# Values estimated by a neural network for possibly hypothetical materials

Q: What does ML-r2SCAN give for Al2O3 with a crystalline Tl overlayer, with 4.5 O/nm² at the interface (remark: a learned potential made the glass)?
A: The work of separation W_sep without relaxation is 2.0 J/m².

Q: What does ML-r2SCAN give for Zr12Ti4Ir7Rh (space group P4/mmm)?
A: The incompressibility is 161 GPa.

Q: What does ML-r2SCAN give for monoclinic B2 Li2 Se5 (space group C2/c, No. 15)?
A: The valence-band hole effective mass is 1.0 m_0.

Task: estimate the ML-r2SCAN+rVV10 with HSE06 band edges result for NaF (100) (Fm-3m) deposited on Sm2O2S (01-11) (P-3m1) (remark: 4f levels left out).
Answer: ΔEv (film relative to the substrate) -4.0 eV

Q: What does ML-RPBE give for a (100) slab of tetragonal Ba1 Cu1 Si1 (space group P4/nmm, No. 129)?
A: The DFT-RPBE adsorption energy E_ads of H is -0.4 eV.

Q: What does ML-r2SCAN give for cubic B4 Co3 Ru1 (space group Im-3m, No. 229)?
A: The incompressibility is 303 GPa.

Q: What does ML-r2SCAN+U give for hexagonal Cd1 Cu1 Na4 O14 V4 (space group P63, No. 173)?
A: The modulus of rigidity is 26 GPa.

Task: estimate the ML-r2SCAN result for a (001) slab of tetragonal Mg2 O16 Si7 (space group I-42m, No. 121).
Answer: E_vac − E_VBM 6.9 eV